Estimates, from a fitted model

For each compound: ML-estimated Debye θ [kelvin]; ML-estimated volume per atom [Å³]
Ba2CuTe0.2W0.8O6 = 342, 13.4
Na2Sc2S5 = 339, 21
YAlP2 = 375, 22
LaAl2Pd5 = 314, 16.5
MgNi1.0625Rh0.1875P = 434, 13.7
W7B3 = 448, 12.4
Sr2Mg2ZnAs2O2 = 342, 18.3
Ni0.1Co0.9O = 510, 9.7